ML-r2SCAN+rVV10 with HSE06 band edges predicts that the Pt₃Sn (111)–polar orthorhombic hafnia-structured ZrO₂ (110) interface has a Schottky barrier Φ_n of 2.69 eV.